Output of a DFT surrogate for known or invented materials

an ML model of the study of a defect (r2SCAN+rVV10, against HSE06's band edges) run on orthorhombic phosphoric anhydride (Pnma), C_P center (remark: further charges may be stable) finished: defect's formation energy in mid-gap, under the growth that favours it = 1.69 eV
ML-r2SCAN+rVV10 with HSE06 band edges run on orthorhombic Ge4S9 (Pca2_1), Va_Ge center, in the growth that favours it most (remark: further charges may be stable) finished: formation energy with Fermi level in mid gap = 1.62 eV
ML-r2SCAN+rVV10 with HSE06 band edges run on La3Au3Bi4 (I-43d), Zn on Bi's site, in the growth that favours it most (remark: further charges may be stable) finished: formation energy with Fermi level in mid gap = 1.50 eV
ML-r2SCAN with HSE06 band edges run on tetragonal lutetium(III) phosphate (I4_1/amd), Va_O center, in the growth that favours it most (remark: further charges may be stable) finished: formation energy with Fermi level in mid gap = 1.41 eV